At the ML-r2SCAN level, monoclinic Ga<sub>5</sub>IrAl<sub>4</sub> (space group #8) shows a single-crystal elastic constant C12 of 67 GPa. According to ML-r2SCAN, tetragonal Ga<sub>5</sub>NbMgPr (space group #123) has a single-crystal elastic constant C12 of 54 GPa. At the ML-r2SCAN+rVV10 level, monoclinic BiAs (space group #12) shows a single-crystal elastic constant C12 of 17 GPa. At the ML-r2SCAN level, monoclinic Zr<sub>4</sub>SiSe<sub>5</sub> (space group #12) shows a single-crystal elastic constant C12 of 29 GPa. At the ML-r2SCAN level, monoclinic TiZnCoNi<sub>4</sub>GeRh (space group #6) shows a single-crystal elastic constant C12 of 134 GPa. At the ML-r2SCAN level, SiNi6Sn3B16 (space group P2/m) shows a single-crystal elastic constant C12 of 101 GPa. According to ML-r2SCAN+rVV10, tetragonal Li<sub>2</sub>N<sub>4</sub>H<sub>12</sub>SO<sub>4</sub> (space group #114) has a single-crystal elastic constant C12 of 19 GPa. At the ML-r2SCAN level, trigonal BiNi<sub>2</sub>Al<sub>2</sub>Te<sub>6</sub>As (space group #156) shows a single-crystal elastic constant C12 of 35 GPa. According to ML-r2SCAN, rhombohedral Si<sub>9</sub>Sn<sub>2</sub>GePd<sub>12</sub> (space group #146) has a single-crystal elastic constant C12 of 121 GPa. At the ML-r2SCAN level, BiRhNO6 (space group P-31c) shows a single-crystal elastic constant C12 of 129 GPa. At the ML-r2SCAN level, rhombohedral Fe<sub>3</sub>Ta<sub>12</sub>MgS<sub>24</sub> (space group #167) shows a single-crystal elastic constant C12 of 51 GPa. At the ML-r2SCAN level, orthorhombic GaAgY (space group #44) shows a single-crystal elastic constant C12 of 47 GPa. At the ML-r2SCAN+rVV10 level, rhombohedral In<sub>3</sub>SbS<sub>4</sub> (space group #166) shows a single-crystal elastic constant C12 of 39 GPa. At the ML-r2SCAN level, Ti2RhC (space group P-6m2) shows a single-crystal elastic constant C12 of 159 GPa. At the ML-r2SCAN level, monoclinic Rh<sub>9</sub>Ag<sub>2</sub>Zr<sub>4</sub>La<sub>6</sub> (space group #12) shows a single-crystal elastic constant C12 of 76 GPa. At the ML-r2SCAN level, rhombohedral Pt<sub>6</sub>Mg<sub>2</sub>Ra<sub>3</sub>S<sub>11</sub> (space group #160) shows a single-crystal elastic constant C12 of 48 GPa. At the ML-r2SCAN level, Ag7Ga3 (space group C2/m) shows a single-crystal elastic constant C12 of 86 GPa. According to ML-r2SCAN, Ra2OF2 (space group P42/nmc) has a single-crystal elastic constant C12 of 46 GPa. At the ML-r2SCAN level, AgVWO6 (space group P-31c) shows a single-crystal elastic constant C12 of 131 GPa. At the ML-r2SCAN level, monoclinic Ga<sub>2</sub>Pd<sub>8</sub>As (space group #12) shows a single-crystal elastic constant C12 of 135 GPa. At the ML-r2SCAN+rVV10 level, trigonal In<sub>2</sub>Mg<sub>2</sub>Se<sub>3</sub>S<sub>2</sub> (space group #164) shows a single-crystal elastic constant C12 of 35 GPa. At the ML-r2SCAN level, tetragonal OsOTe (space group #129) shows a single-crystal elastic constant C12 of 96 GPa. At the ML-r2SCAN level, Zr3Al4 (space group I4/mmm) shows a single-crystal elastic constant C12 of 85 GPa. According to ML-r2SCAN+rVV10, C2H13La11KNO (space group C2/m) has a single-crystal elastic constant C12 of 33 GPa. According to ML-r2SCAN, monoclinic AlGa<sub>2</sub>LaO<sub>6</sub> (space group #15) has a single-crystal elastic constant C12 of 90 GPa. At the ML-r2SCAN level, Ca3Yb2Hf3Ni12As13 (space group R-3m) shows a single-crystal elastic constant C12 of 79 GPa. According to ML-r2SCAN, cubic SiV<sub>4</sub>Se<sub>4</sub>S<sub>4</sub> (space group #216) has a single-crystal elastic constant C12 of 31 GPa. According to ML-r2SCAN, PdRh3B2 (space group P6/mmm) has a single-crystal elastic constant C12 of 192 GPa. According to ML-r2SCAN, orthorhombic TaBa<sub>2</sub>RbSiO<sub>7</sub> (space group #38) has a single-crystal elastic constant C12 of 48 GPa. According to ML-r2SCAN, tetragonal Sn<sub>3</sub>PtSc<sub>4</sub> (space group #123) has a single-crystal elastic constant C12 of 62 GPa. According to ML-r2SCAN, monoclinic AlSrLiF<sub>6</sub> (space group #14) has a single-crystal elastic constant C12 of 43 GPa. According to ML-r2SCAN, rhombohedral Ir<sub>2</sub>AgCuSc<sub>4</sub> (space group #166) has a single-crystal elastic constant C12 of 105 GPa.